A fitted model's guesses (not simulated directly):

CsMn₃As₃Au₂O₁₂ (P-3m1, no. 164)
functional: ML-r2SCAN+U
remark: without LO-TO splitting
highest zone-center phonon frequency: 900 cm-1

TeS₇Br₂ (Cmm2, no. 35)
functional: ML-r2SCAN+rVV10
remark: without LO-TO splitting
highest zone-center phonon frequency: 507 cm-1

CaPbF₄ (I4/mcm, no. 140)
functional: ML-DFT (r2SCAN)
remark: without LO-TO splitting
highest zone-center phonon frequency: 374 cm-1

CdScF₅ (C2/c, no. 15)
functional: ML-r2SCAN+U
remark: without LO-TO splitting
highest zone-center phonon frequency: 576 cm-1